Estimates, from a fitted model

# ML-estimated refractive index; ML-estimated mean atomic volume [Å³ per atom]
Y2C3O9 = 1.65, 12.85
LiInSe2O6 = 1.82, 13.69
NH4CdF3 = 1.49, 9.72
orthorhombic EuFeMo2O8 (Pbca, No. 61) = 2.06, 15.16
CaH8O2F6 = 1.35, 9.26
ZnIn6Se10 (P3221) = 2.69, 27.6
In3Ga5O12 = 1.97, 11.25
KSbIO2F5 = 1.58, 17.05
Lu2C5S2N8 = 1.91, 16.12
CsBrCl2 = 1.68, 34.7
(NH4)2PdBr4 = 1.88, 14.84
monoclinic Sr2Zn0.85Ni0.15TeO6 (C2/m, No. 12) = 1.91, 12.54
SnC2Se2N2 = 2.22, 22.1
NaHgI3(H2O)2 = 1.92, 21.5